Estimates, from a fitted model

Here, AlFe₂P₃O₁₂ has an ML-estimated band gap of 3.03 eV.